Surrogate-model predictions

| crystal | symmetry | case | theory | remark | result |
|---|---|---|---|---|---|
| zinc-blende GaAs | - | Al at a site normally held by Ga and substitutional Al on the Ga site on neighbouring sites | surrogate HSE06 | - | complex binding energy with E_F at the conduction band's bottom -0.04 eV |
| GaN | - | W_Ga + V_Ga complex, q = -2, wurtzite | ML-predicted r2SCAN | - | rate-limiting migration barrier 2.6 eV |
| monoclinic Ga2O3 | - | Br on O's site next to a vacancy of O | ML-HSE06 | - | binding energy at E_F = mid-gap -0.3 eV |
| HfSiO4 | I41/amd | P migration by the vacancy mechanism, zircon-type, on O's site, paired with a vacancy of O, charge -1 | surrogate HSE06 | - | long-range migration barrier 4.08 eV |
| gallium phosphide | - | migration of the vanadium interstitial, singly positive | ML-predicted HSE | - | migration barrier 1.06 eV |
| ZB InP | - | La at a site normally held by In immediately neighbouring Li at an interstitial site | estimated HSE06 | - | binding energy of the complex formed via La_In(0) + Li_i(+1) → La_In–Li_i(+1) 0.08 eV |
| silicon | - | Ag in place of one Si atom paired with interstitial Fe | ML-estimated HSE06 | - | binding energy (positive if they attract) (Ag_Si(0) + Fe_i(+1) → Ag_Si–Fe_i(+1)) 0.87 eV |
| NiSi | Pnma | Ag_Ni with a neighbouring V_Ni, orthorhombic | ML-estimated r2SCAN | - | migration barrier 2.41 eV |
| β-Si3N4 | P63/m | Ga on Si's site next to Y on Si's site | surrogate HSE06 | - | binding energy with pair and constituents neutral 0.5 eV |
| 4H-SiC | P63mc | B_Si substitutional defect directly beside Cl on the Si sublattice | estimated HSE06 | - | binding energy at E_F = the valence band's top 1.32 eV |
| rutile SnO2 | - | single N atom replacing O adjacent to substitutional Cu on the Sn site | estimated HSE06 | shallow levels aren't counted | +4/+2 thermodynamic level (from VBM) 0.81 eV |
| bixbyite In2O3 | Ia-3 | rhenium on the indium site next to a missing indium atom | surrogate HSE06 | - | binding energy (positive if they attract) (Re_In(+3) + v_In(0) → Re_In–v_In(+3)) 1.58 eV |
| α-Al2O3 | R-3c | Nb on Al's site next to P on O's site | ML-HSE06 | - | pair binding energy at total charge -2 0.39 eV |
| α-quartz SiO2 | - | nearest-neighbor pair of Y in place of one Si atom and N at an O site | ML-estimated HSE06 | - | binding energy (positive if they attract) (between neutral defects) 1.69 eV |
| zircon, ZrSiO4 | - | extra Na atom between lattice sites with substitutional W on the Si site as its nearest neighbour | ML-estimated HSE06 | - | binding energy (positive if they attract) (W_Si(-2) + Na_i(+1) → W_Si–Na_i(-1)) 1.56 eV |
| Hf0.5Zr0.5O2 in hafnia's polar orthorhombic form, with Hf and Zr in alternate (001) planes | - | P substituting for Hf and the C_Hf substitutional defect on neighbouring sites | ML-predicted HSE06 | shallow levels aren't counted | transition level above valence band (+1/-1) 4.06 eV |
| BAs | F-43m | interstitial Mn in charge state 0, zinc-blende | ML-r2SCAN | - | rate-limiting migration barrier 1.75 eV |
| cubic diamond (C) | - | V_C-Cu_i complex | ML-estimated HSE06 | shallow levels aren't counted | -1/-2 charge-state transition energy above the VBM 4.71 eV |
| monoclinic HfO2 | P21/c | P on O's site next to interstitial N | estimated HSE06 | shallow levels aren't counted | charge transition level (-2/-4) below the conduction band minimum 1.63 eV |
| rock-salt MgO | - | one Al atom in place of a host Mg atom and Hf on the Mg sublattice side by side | ML-estimated HSE06 | shallow levels aren't counted | transition level above valence band (+3/+2) 4.89 eV |
| wurtzite ZnO | P63mc | As on O's site next to S on O's site | estimated HSE06 | shallow levels aren't counted | thermodynamic charge transition level (0/-1) from the valence band 1.82 eV |
| molybdenite (MoS2) | P63/mmc | first-neighbour pair formed by Ti occupying one Mo site and Al substituting for Mo | ML-predicted HSE06 | - | binding energy (positive if they attract) (between neutral defects) 0.2 eV |
| wurtzite AlN | P63mc | nearest-neighbour configuration of the Mo-on-Al substitution and a single Zn atom replacing Al | ML-predicted HSE06 | shallow levels aren't counted | +1/0 level, VBM-referenced 2.42 eV |
| ZrO2 | - | vacancy-mediated Ba_Zr (V_Zr partner) in charge state -6, monoclinic | estimated HSE06 | - | migration enthalpy 2.96 eV |
| hexagonal GeO2 | - | complex of Cd in place of one Ge atom and Nb on the Ge site | ML-estimated HSE06 | shallow levels aren't counted | transition level below conduction band (+1/0) 4.16 eV |
| LaAlO3 | R-3c | interstitial Ag atoms with charge 0, rhombohedral | estimated HSE06 | - | migration enthalpy 1.13 eV |
| WS2 | P63/mmc | Mo on interstitial sites in the +1 charge state, bulk 2H | surrogate r2SCAN | - | diffusion barrier 1.12 eV |
| Y3Al5O12 | Ia-3d | C migration by the interstitial mechanism, garnet, charge +4 | ML-HSE06 | - | diffusion barrier 1.67 eV |
| anatase TiO2 | - | Fe(i) in charge state +2 | ML-predicted r2SCAN | - | long-range migration barrier 0.82 eV |
| Cu2O | Pn-3m | 1NN complex of substitutional C on the O site with Fe substituting for Cu | ML-predicted HSE06 | shallow levels aren't counted | location of ε(0/-1) above the valence band edge 1.43 eV |
| Ir | Fm-3m | P migration by the vacancy mechanism, fcc, on Ir's site, paired with a vacancy of Ir | ML-r2SCAN | - | migration enthalpy 1.64 eV |
| orthorhombic Si2N2O | - | B on Si's site next to Zn on Si's site | estimated HSE06 | - | pair binding energy (B_Si(+1) + Zn_Si(0) → B_Si–Zn_Si(+1)) 1.05 eV |